Output of a DFT surrogate for possibly hypothetical materials (not first-principles results)

At the ML-hybrid DFT (HSE06) level, U(BH4)4 (space group Cmcm) shows a double refraction of 0.058.
At the ML-DFT (r2SCAN) level, La15Ga27CoIrPt8 (space group P3m1) shows a T_vis of a 10 nm film of 21.7 %.
According to ML-DFT (r2SCAN), a neutral O monovacancy in niobium monoxide (space group P-62m) (O-rich) has an unrelaxed E_form of 5.3 eV.
At the ML-r2SCAN+rVV10 level, thorium monocarbide (space group Pnma) shows an electronic DOS g(E_F) of 0.412 per eV per atom.
According to ML-DFT (r2SCAN), SrTiTeO6 (space group P-31c) has an estimated direct-gap volume deformation potential a_V of -1.48 eV.
According to ML-DFT (r2SCAN), RuAgRhPt intermetallic (space group Pmmm) has a C33 of 316 GPa.
According to ML-DFT (r2SCAN), SrNi4Cu (space group Cmmm) has a μ_0M_s of 0.222 T.
At the ML-DFT (r2SCAN) level, Ca2MgAl3PtRh3 (space group Cmc21) shows an interband part of Im ε(ω) at a photon energy of 1 eV of 39.8.
According to ML-DFT (r2SCAN), Cs2Al2Sb2O7 (space group P-3m1) has an estimated direct-gap volume deformation potential a_V of 1.03 eV.
At the ML-r2SCAN+rVV10 level, Cs2Pt3S4 (space group Fmmm) shows a vibrational free energy at 1000 K of -430 meV/atom.
At the ML-r2SCAN+rVV10 level, yttrium(III) telluride (space group Fddd) shows an A^U of 0.203.
According to ML-r2SCAN with HSE06 band edges, Li substituting for Be in Be2Ge2As3Bi (space group C2) (remark: further charges may be stable) has a trap depth E_c − E_t (0/-) of 0.72 eV.
At the ML-r2SCAN+rVV10 shifted to the HSE06 gap level, CsRbNa2HfO4 (space group Ima2) shows an estimated onset energy in excess of the band gap E_g of 0.608 eV.
At the ML-r2SCAN+rVV10 level, Ga4Sb3As (space group P-43m) (for T = 300 K) shows a median heat-carrier lifetime of 113 ps.
At the ML-DFT (PBEsol) level, Mn3Co2 intermetallic (space group C2/m) shows a μ_0M_s of 0.001 T.
According to ML-DFT (r2SCAN), Cs2HgF6 (space group I4/mmm) has a bandgap calculated with spin–orbit coupling (SOC) of 0.61 eV.
According to ML-r2SCAN+rVV10, the barium calcium zirconium arsenide Ba2CaZr3As6 (space group R-3m) has a R_min at the reflectivity dip of 29.5 %.
According to ML-DFT (r2SCAN), CaScCu intermetallic (space group Imma) has a minimum unscreened plasma frequency of 2.35 eV.
According to ML-DFT (r2SCAN), Ni4AuSn3 intermetallic (space group Pmmn) has a modulus of elasticity of 137 GPa.
At the ML-DFT (r2SCAN) level, the samarium gallium sulfide SmGaS3 (space group Pna2_1) shows an effective d_33 along the optimum direction of 3.9 pC/N.
According to ML-r2SCAN+SOC, Ca6Mg4ReW3N15 (space group Fmmm) has a spin splitting Δ_CB of 0.0 meV.
At the ML-r2SCAN+rVV10 level, Ta5Ge3(110) [I4/mcm]/Cu2CdSnTe4(101) [I-42m] shows a minimum distance across the interface d_min of 2.56 angstrom.
According to ML-r2SCAN shifted to the HSE06 gap, the lanthanum yttrium oxide LaY3O6 (space group R-3m) has a n_o(589 nm) of 1.96.
At the ML-r2SCAN+SOC level, ABW-type CsAlSiO4 shows a spin splitting Δ_CB of 0.0 meV.